Surrogate-model predictions

Q: What does surrogate HSE06 hybrid DFT give for the Cd_Hf-H_i complex in ordered Hf0.5Zr0.5O2 (space group Pc) (an ordered alloy) (remark: shallow levels aren't counted)?
A: The transition level above valence band (+1/0) is 0.86 eV.

Task: estimate the estimated HSE06 hybrid DFT result for the N_C-Be_i complex in β-carborundum (remark: shallow levels aren't counted).
Answer: transition level above valence band (+3/+1) 1.34 eV

Q: What does ML-estimated HSE06 hybrid DFT give for the Ag_Zr-Ag_Zr complex in zirconium(IV) silicate (space group I41/amd)?
A: The binding energy (positive if they attract) (between neutral defects) is 0.64 eV.

Task: estimate the surrogate HSE06 hybrid DFT result for the S_P-Li_i complex in indium monophosphide (remark: shallow levels aren't counted).
Answer: transition level above valence band (+2/0) 1.35 eV

Q: What does ML-estimated HSE06 hybrid DFT give for the Fe_Ti-Mn_i complex in tetragonal strontium titanium trioxide (remark: shallow levels aren't counted)?
A: The transition level above valence band (+2/+1) is 1.48 eV.

Task: estimate the ML-estimated HSE06 hybrid DFT result for the Re_W-v_S complex in 2H-tungsten(IV) sulfide.
Answer: binding energy (positive if they attract) (Re_W(+1) + v_S(0) → Re_W–v_S(+1)) 0.02 eV

Q: What does ML-predicted HSE06 hybrid DFT give for Au on Si's site next to Pt on Si's site in diamond cubic Si (space group Fd-3m)?
A: The binding energy (positive if they attract) (Au_Si(0) + Pt_Si(+1) → Au_Si–Pt_Si(+1)) is 1.4 eV.

Q: What does ML-estimated r2SCAN meta-GGA give for H migration by the vacancy mechanism in TiC (space group Fm-3m) (rock-salt, on C's site, paired with a vacancy of C)?
A: The migration barrier is 2.58 eV.

Task: estimate the surrogate HSE06 hybrid DFT result for the Cl_i-Ga_i complex in gallium monophosphide (remark: shallow levels aren't counted).
Answer: transition level above valence band (+2/+1) 0.93 eV

Task: estimate the estimated HSE06 hybrid DFT result for the O_F-N_i complex in calcium difluoride (space group Fm-3m) (remark: shallow levels aren't counted).
Answer: transition level below conduction band (-1/-2) 4.07 eV

Q: What does ML-r2SCAN meta-GGA give for Ge migration by the vacancy mechanism in ZnS (space group F-43m) (zinc-blende, on Zn's site, paired with a vacancy of Zn, charge 0)?
A: The migration barrier is 1.81 eV.

Task: estimate the ML-predicted HSE06 hybrid DFT result for the As_N-B_Al complex in aluminium nitride.
Answer: binding energy (positive if they attract) (Fermi level at mid-gap) 1.19 eV

Task: estimate the ML-estimated HSE06 hybrid DFT result for the Al_Mg-Cl_O complex in magnesium monoxide (remark: shallow levels aren't counted).
Answer: transition level above valence band (+2/+1) 6.15 eV

Task: estimate the ML-predicted HSE06 hybrid DFT result for Al on Zn's site next to a vacancy of Se in zinc-blende ZnSe (space group F-43m).
Answer: binding energy (positive if they attract) (Al_Zn(+1) + v_Se(+2) → Al_Zn–v_Se(+3)) -0.83 eV

Task: estimate the ML-estimated HSE06 hybrid DFT result for the O_Hf-Mn_i complex in monoclinic hafnium(IV) oxide.
Answer: binding energy (positive if they attract) (O_Hf(-1) + Mn_i(0) → O_Hf–Mn_i(-1)) 3.35 eV

Q: What does ML-estimated HSE06 hybrid DFT give for the Al_W-Be_i complex in 2H-tungsten(IV) selenide (remark: shallow levels aren't counted)?
A: The transition level above valence band (0/-1) is 0.55 eV.

Q: What does estimated HSE06 hybrid DFT give for the v_Si-Cu_i complex in α-quartz silicon(IV) oxide (space group P3221)?
A: The binding energy (positive if they attract) (v_Si(-2) + Cu_i(+1) → v_Si–Cu_i(-1)) is 5.23 eV.

Task: estimate the ML-HSE06 hybrid DFT result for the Ta_Ga-Ga_i complex in monoclinic gallium sesquioxide.
Answer: binding energy (positive if they attract) (between neutral defects) 0.69 eV

Task: estimate the estimated HSE06 hybrid DFT result for the Cu_i-Na_i complex in h-boron nitride (space group P63/mmc).
Answer: binding energy (positive if they attract) (Cu_i(+2) + Na_i(+1) → Cu_i–Na_i(+3)) -1.45 eV

Q: What does surrogate HSE06 hybrid DFT give for the F_i-Fe_i complex in germanium?
A: The binding energy (positive if they attract) (between neutral defects) is 1.06 eV.

Task: estimate the surrogate HSE06 hybrid DFT result for the F_N-S_N complex in gallium mononitride.
Answer: binding energy (positive if they attract) (F_N(+2) + S_N(+1) → F_N–S_N(+3)) -0.79 eV

Q: What does estimated HSE06 hybrid DFT give for the Co_i-Fe_i complex in wurtzite beryllium monoxide (space group P63mc)?
A: The binding energy (positive if they attract) (Co_i(0) + Fe_i(0) → Co_i–Fe_i(0)) is 1 eV.

Task: estimate the ML-predicted HSE06 hybrid DFT result for the Mg_Ge-Zn_Ge complex in rutile germanium(IV) oxide (space group P42/mnm) (remark: shallow levels aren't counted).
Answer: transition level above valence band (-3/-4) 2.55 eV

Q: What does ML-estimated HSE06 hybrid DFT give for the Cu_Zr-Y_Zr complex in baddeleyite (zirconium(IV) oxide)?
A: The binding energy (positive if they attract) (Cu_Zr(0) + Y_Zr(-1) → Cu_Zr–Y_Zr(-1)) is 0.68 eV.

Task: estimate the ML-predicted HSE06 hybrid DFT result for the As_Sc-F_i complex in cubic scandium sesquioxide.
Answer: binding energy (positive if they attract) (As_Sc(-2) + F_i(-1) → As_Sc–F_i(-3)) -0.11 eV

Q: What does ML-predicted HSE06 hybrid DFT give for Cr_i diffusion in cadmium(II) telluride (net charge 0)?
A: The migration barrier is 0.51 eV.

Q: What does ML-HSE06 hybrid DFT give for the In_C-Mg_C complex in carbon (space group Fd-3m) (remark: shallow levels aren't counted)?
A: The transition level above valence band (0/-1) is 2.18 eV.

Q: What does estimated HSE06 hybrid DFT give for B on Ge's site next to vanadium (V, which isn't a vacancy) on Si's site in zinc-blende SiGe (space group F-43m) (an ordered alloy)?
A: The binding energy (positive if they attract) (B_Ge(-1) + vanadium_Si(+1) → B_Ge–vanadium_Si(0)) is 0.34 eV.

Q: What does ML-estimated HSE06 hybrid DFT give for the Ag_Si-v_N complex in beta-trisilicon tetranitride (space group P63/m)?
A: The binding energy (positive if they attract) (Fermi level at the valence band's top) is 3 eV.

Q: What does estimated HSE06 hybrid DFT give for P on Ga's site next to interstitial Cl in zinc-blende GaSb (space group F-43m)?
A: The binding energy (positive if they attract) (Fermi level at the valence band's top) is 0.04 eV.

Q: What does ML-estimated HSE06 hybrid DFT give for Ti on Ga's site next to interstitial Fe in CuAu-I ordered InGaAs2 (space group P-4m2) (an ordered alloy)?
A: The binding energy (positive if they attract) (Ti_Ga(+1) + Fe_i(+1) → Ti_Ga–Fe_i(+2)) is -0.21 eV.

Task: estimate the ML-predicted HSE06 hybrid DFT result for the Se_O-Sn_In complex in bixbyite diindium trioxide (space group Ia-3) (remark: shallow levels aren't counted).
Answer: transition level above valence band (+3/+1) 0.89 eV